Surrogate-model predictions

Within ML-estimated HSE06, Se on Si's site next to interstitial F in silicon (remark: shallow levels aren't counted) is found to have a +1/0 level, VBM-referenced of 1.11 eV.

As_int(+3) in BeO in P63mc (wurtzite) was studied in ML-estimated r2SCAN, where its migration energy equals 1.97 eV.

Within ML-r2SCAN, the Ca interstitial in the +2 charge state in SiC (3C) is found to have a migration barrier of 2.21 eV.

One P atom in place of a host Hf atom directly beside Y substituting for Hf in monoclinic HfO2 was studied in ML-estimated HSE06 (remark: shallow levels aren't counted), where its +1/0 charge-state transition energy above the VBM equals 0.58 eV.

Within ML-predicted HSE06, Si at a site normally held by Al as a nearest neighbour of S substituting for O in α-Al2O3 (remark: shallow levels aren't counted) is found to have a transition level above valence band (-1/-2) of 7.7 eV.

Within estimated HSE06, the nearest-neighbour pair of a single As atom replacing O and Ag occupying one Ce site in ceria (CeO2) is found to have a pair binding energy (Ag_Ce(-3) + As_O(+1) → Ag_Ce–As_O(-2)) of 1.82 eV.

Within ML-estimated HSE06, a nearest-neighbor pair of a K interstitial and substitutional Ta on the Zr sublattice in monoclinic ZrO2 in P21/c is found to have an association energy for Ta_Zr(0) + K_i(0) → Ta_Zr–K_i(0) of 0.33 eV.

Si substituting for Cu beside N on the O site in cuprite (Cu2O) was studied in ML-estimated HSE06, where its binding energy when E_F lies at the conduction band's bottom equals 0.44 eV.

The interstitial Ti atom in charge state +4 in GaN (wurtzite) was studied in ML-predicted r2SCAN, where its activation energy for migration equals 1.73 eV.

Interstitial N next to interstitial O in zinc-blende SiGe (an ordered alloy) was studied in ML-predicted HSE06, where its binding energy (Fermi level at the valence band's top) equals 1.14 eV.

Ta in interstitial configuration carrying total charge +1 in GaAs (zinc-blende) was studied in ML-predicted HSE06, where its migration energy equals 1.63 eV.

Within estimated HSE06, P substituting for W paired with an extra, interstitial K atom in 2H-WSe2 in P63/mmc is found to have an energy released by the reaction P_W(-1) + K_i(+1) → P_W–K_i(0) of 0.66 eV.

S at a substitutional site next to vanadium at a substitutional site in diamond (C) was studied in surrogate HSE06 hybrid DFT, where its binding energy E_b for E_F at midgap (positive if bound) equals 2.38 eV.

Au interstitial in charge state +1 in BAs in F-43m (zinc-blende) was studied in ML-predicted HSE06, where its diffusion barrier equals 1.17 eV.

Sn at a Ga site beside Mo on the Ga site in β-Ga2O3 was studied in ML-predicted HSE06 (remark: shallow levels aren't counted), where its +4/+3 ionization level above the VBM equals 1.01 eV.

Within ML-estimated HSE06, the Zn_Te-Mn_i pair in ZnTe in F-43m (remark: shallow levels aren't counted) is found to have a ε(+3/+2) referenced to the valence band edge of 0.43 eV.

Within surrogate HSE06, Na occupying one Al site paired with Se occupying one N site at nearest-neighbour distance in wurtzite AlN in P63mc is found to have a binding energy in the neutral charge state of 5.42 eV.

Within ML-estimated r2SCAN, Br_i^-1 in LiTaO3 in R3c (rhombohedral) is found to have a migration barrier of 1.13 eV.

Within ML-HSE06, B occupying one Sr site directly beside a single Ti vacancy in tetragonal SrTiO3 is found to have a binding energy of the complex formed via B_Sr(+1) + v_Ti(0) → B_Sr–v_Ti(+1) of 0.44 eV.

Vacancy-assisted Re on Al sites (with V_Al), q = +1 in zinc-blende AlAs was studied in ML-HSE06, where its diffusion barrier equals 2.32 eV.

Mg on In's site next to interstitial Fe in bixbyite In2O3 in Ia-3 was studied in ML-predicted HSE06, where its binding energy (Fermi level at the host's own trapped hole's level) equals 1.02 eV.

Within surrogate HSE06, a complex of the S_O substitutional defect and Ca substituting for Si at nearest-neighbour separation in alpha-quartz SiO2 in P3221 (remark: shallow levels aren't counted) is found to have a thermodynamic charge transition level (-1/-2) from the valence band of 4.55 eV.

Within ML-estimated HSE06, W on the Ga sublattice as a nearest neighbour of the La_Ga substitutional defect in zinc-blende GaSb (remark: shallow levels aren't counted) is found to have a 0/-1 charge-state transition energy above the VBM of 0.71 eV.

The C_N substitutional defect immediately neighbouring the Mn-on-B substitution in hexagonal BN was studied in surrogate HSE06 (remark: shallow levels aren't counted), where its +1/0 charge-state transition energy above the VBM equals 2.16 eV.

Within surrogate HSE06, the Al_Zr-Re_Hf pair in HfZrO4 in Pc (an ordered alloy) (remark: shallow levels aren't counted) is found to have a -3/-4 level, VBM-referenced of 5.19 eV.

Within surrogate HSE06, substitutional C on the Se site directly beside K on the Zn sublattice in zinc-blende ZnSe is found to have a binding energy of the complex formed via C_Se(0) + K_Zn(-1) → C_Se–K_Zn(-1) of 0.92 eV.

Interstitial B [+1] in MgO (rock-salt) was studied in surrogate r2SCAN, where its energy barrier for diffusion (excluding formation) equals 1.67 eV.

A nearest-neighbor pair of Si on the In site and Na on the In site in zinc-blende InP was studied in estimated HSE06 (remark: shallow levels aren't counted), where its position of the 0/-1 level above the VBM equals 0.21 eV.

N migration by the interstitial mechanism in GaP in F-43m (zinc-blende, charge 0) was studied in surrogate r2SCAN, where its activation energy for migration equals 1.33 eV.

Yttrium at a germanium site beside substitutional tantalum on the germanium sublattice in α-quartz GeO2 was studied in surrogate HSE06, where its binding energy (Fermi level at mid-gap) equals 0.98 eV.

Within surrogate r2SCAN, Co(i)(0) in InGaAs2 in P-4m2 (ordered zinc-blende) is found to have a kinetic barrier to long-range diffusion of 0.32 eV.

A complex of P on the F site and W substituting for Ca in cubic CaF2 was studied in estimated HSE06, where its binding energy (positive if they attract) (between neutral defects) equals 5.39 eV.